These calculated values have been blurred a little, so none is exact.

Note that the approximate r²SCAN migration barrier (in all three dimensions) for iron hopping between interstitial positions in HfO<sub>2</sub> (P2<sub>1</sub>/c, monoclinic, 3+ charge state, unpaired electrons: 3) (remark: If the spin changes on the way, to 5 unpaired electrons, the barrier in r2SCAN could be as low as 3.09 eV; If the spin changes on the way, to 5 unpaired electrons, the barrier in HSE06 could be as low as 2.86 eV) is about 3.07 eV.
Question: For migration of the Zr<sub>B</sub>–V<sub>B</sub> pair in BAs (F-43m, zinc-blende, 2- charge state), what is the migration barrier (in all three dimensions) in approximate HSE? Answer: 3.4 eV.
The migration barrier (within the (0 0 1) plane) for migration of the P<sub>N</sub>–V<sub>N</sub> pair in AlN (P6<sub>3</sub>mc, wurtzite, 1+ charge state), according to approximate HSE, is about 4.76 eV.
The table lists the approximate r²SCAN migration barrier (in all three dimensions) for migration of the Sc<sub>In</sub>–V<sub>In</sub> pair in InP (F-43m, zinc-blende, 3- charge state) as 1.56 eV.
Approximate r²SCAN migration barrier (in all three dimensions) for hydrogen hopping between interstitial positions in Ni (Fm-3m, fcc): about 0.5 eV.
Approximate r²SCAN puts the migration barrier (in all three dimensions) for migration of the Ga<sub>Ta</sub>–V<sub>Ta</sub> pair in TaC (Fm-3m, rock-salt) (remark: The lowest form has the vacancy as far from the guest as the definition allows, so they may repel, and be kept together only by the definition) at about 4.80 eV.
For sulfur hopping between interstitial positions in C (Fd-3m, diamond-cubic, neutral charge state), approximate HSE gives the migration barrier (in all three dimensions) as about 3.60 eV.
According to approximate HSE, the migration barrier (in all three dimensions) for chlorine hopping between interstitial positions in ZnTe (F-43m, zinc-blende, 1- charge state) equals 1.1 eV.
This section concerns nitrogen hopping between interstitial positions in GaSb (F-43m, zinc-blende, neutral charge state, unpaired electrons: 1) (remark: The search reached its limit of time before it had tried every likely hop, so a lower path is likelier than usual; The final single points moved r2SCAN's barrier by +0.23 eV, so it depends on the k-points, or on which electronic state a run finds), whose migration barrier (in all three dimensions) in approximate HSE is about 0.80 eV.
For migration of the P<sub>N</sub>–V<sub>N</sub> pair in Si<sub>3</sub>N<sub>4</sub> (P6<sub>3</sub>/m, β-phase, 1+ charge state) (remark: At the highest saddle the closed shell isn't the lowest electronic state), we find the approximate HSE migration barrier (along [0 0 1]) to be about 5.26 eV.
In approximate r²SCAN, the migration barrier (along [0 1 0]) associated with manganese hopping between interstitial positions in Al<sub>2</sub>O<sub>3</sub> (C2/m, θ-phase, neutral charge state, unpaired electrons: 3) is 0.48 eV.
For reference, the approximate r²SCAN migration barrier (along [0 0 1]) for Zn migration by the interstitial mechanism in Si3N4 (P63/m, β-phase, charge 0) is 0.07 eV.
The approximate r²SCAN value of the migration barrier (in all three dimensions) for N migration by the vacancy mechanism in Si (Fd-3m, diamond-cubic, on Si's site, paired with a vacancy of Si, charge 0, unpaired electrons: 1) (remark: The program warned of excitonic_instability at the lowest form or on the highest hop, so an electronic state may not be the lowest) is about 2.5 eV.
Here the migration barrier (in all three dimensions) for bromine hopping between interstitial positions in Sc<sub>2</sub>O<sub>3</sub> (Ia-3, bixbyite, 1+ charge state) is given by approximate HSE as 1.85 eV.
What does approximate r²SCAN give for the migration barrier (along [0 1 0]) of magnesium hopping between interstitial positions in Al<sub>2</sub>O<sub>3</sub> (C2/m, θ-phase, 2+ charge state)? 0.29 eV.
The approximate r²SCAN migration barrier (within the (0 0 1) plane) for ruthenium hopping between interstitial positions in BN (P6<sub>3</sub>/mmc, hexagonal, 2+ charge state) is about 3.00 eV.
The approximate HSE functional places the migration barrier (along [1 0 0]) for Mo migration by the interstitial mechanism in SnO2 (P42/mnm, rutile, charge +3, unpaired electrons: 3) (remark: At the lowest form or the saddle a carrier is only weakly bound, and spreads over much of the supercell; If the spin changes on the way, to 1 unpaired electrons, the barrier in r2SCAN could be as low as 1.38 eV; If the spin changes on the way, to 1 unpaired electrons, the barrier in HSE06 could be as low as 1.51 eV) at 1.44 eV.
The migration barrier (in all three dimensions) for Ar migration by the interstitial mechanism in GaSb (F-43m, zinc-blende, charge 0), according to approximate r²SCAN, is about 1.29 eV.
